the GaAs(110) [F-43m]/CsBr(110) [Pm-3m] heterojunction was studied in ML-r2SCAN+rVV10 with HSE06 band edges, where its Ev(GaAs) - Ev(CsBr) equals 2.2 eV.
Al2O3–TiO2–ZrO2–La2O3 glass (27.9 mol% Al2O3, 40.8 mol% TiO2, 23.1 mol% ZrO2, 8.2 mol% La2O3) was studied in ML-r2SCAN+rVV10 (remark: a learned potential made the glass), where its Young's modulus (Y) equals 126 GPa.
Within ML-DFT (r2SCAN), MgHf4N5 [C2/m] is found to have a bulk resistivity at room temperature of 26 μΩ·cm.
A dilute solid solution of yttrium in Zr [P63/mmc] was studied in ML-DFT (r2SCAN), where its impurity solution energy relative to its pure element equals 0.4 eV.
Within ML-r2SCAN+rVV10, Ga11Si11Te60Se18 glass (at.%) (remark: a learned potential made the glass) is found to have a Young's modulus (Y) of 19 GPa.
Within ML-DFT (r2SCAN), the (101) surface of Ti6AuGa5 [Immm] is found to have a WF of 4.1 eV.
Within ML-DD-RSH-CAM, Fe on the Cu site in KCuO [Pnma] (remark: further charges may be stable) is found to have a charge-state transition level (0/-) referenced to the VBM of 4.7 eV.
Bi0.5Y0.5GaO3/BaTi0.5Zr0.5O3 (substrate: SrZr0.5Hf0.5O3(001)) was studied in an ML model of a dielectric-dependent hybrid + SOC (remark: this method failed a lab check), where its Ec(BaZr0.5Ti0.5O3) - Ec(Y0.5Bi0.5GaO3) equals -0.6 eV.